# ML estimates for known or invented materials

Calculations on amorphous Sb14Se62Te24 with ML-r²SCAN+rVV10 (remark: a learned potential made the glass) yield a mass density (ρ) of 5.05 g/cm3.

With ML-r²SCAN+rVV10, we obtain for Y3P2 [Pnma] a compression modulus of 83 GPa.

Calculations on PtZn on an InAlAs2(110) substrate with ML-r2SCAN meta-GGA yield an interfacial energy γ of 0.72 J m-2.

With ML-r²SCAN+rVV10, we obtain for amorphous As30S43W27 (remark: a learned potential made the glass) a mass density (ρ) of 6.19 g/cm3.